Estimates for ideal, clean interfaces

{"formula": "Pm-3m Ni3Si(110) on R-3m AgScO2(11-20)", "xc": "estimated r²SCAN+rVV10", "remark": "this method failed a lab check: work of separation", "interfacial work of separation [J/m²]": 1.9}